Task: estimate the ML-DFT-r2SCAN result for the (10-1) face of Lu5Pb3Ge (C2/m).
Answer: O adsorption energy (r2SCAN) -3.20 eV

Task: estimate the ML-r2SCAN+rVV10 with HSE06 band edges result for monolayer PbI2 in contact with AuAl2(111) (remark: this method failed a lab check).
Answer: electron injection barrier -0.15 eV